an ML model of a learned potential predicts that amorphous Sb21Ge7Si6Te66 has a mass per unit volume of 5.57 g/cm³.
ML-r²SCAN+rVV10 with HSE06 band edges gives K(110) on PbF2(110) (fluorite structure) an electron barrier height of 1.11 eV.
ML-HSE06 predicts that Ca₃Cr₄MgO₁₈Si₂ (space group I4̄, no. 82) has an estimated energy gap of 2.26 eV.
ML-r2SCAN gives Ti₃Pt on top of AlGaAs₂(001) an interface energy per unit area of 0.26 J m⁻².
ML-r²SCAN with HSE06's shift gives amorphous As37Sb10Te53 (remark: a learned potential made the glass; this method failed a lab check) an estimated Tauc gap of 0.65 eV.
ML-r²SCAN with HSE06 band edges predicts that Ti_V in O₆Ti₂V (space group P4₂/m, no. 84) (in the growth limit that most favours this defect) (remark: further charges may be stable) has a formation energy (EF = Eg/2) of 0.37 eV.
ML-r2SCAN predicts that CdAlSbTe (space group Pmn21) has an ε_elec from r2SCAN of 8.9.
ML-r2SCAN gives Pt₈Si₅Zn₃ (space group Pm, no. 6) a shear modulus of elasticity of 59 GPa.
ML-r2SCAN gives the (100) surface of RuTeSe (space group P213) an ionization potential of 5.04 eV.
ML-r²SCAN+rVV10 gives FeLa₂S₅Ti (space group P4mm, no. 99) an E_f of -1.86 eV/atom.
ML-r²SCAN and r²SCAN+rVV10 predicts that Mn2GeS3 (space group Cmc21) has an ε(0) of 12.1.
ML-r²SCAN+rVV10 gives amorphous Ti84Zr9Ca7 oxide (remark: a learned potential made the glass) an energy of formation from the elements of -3.36 eV/atom.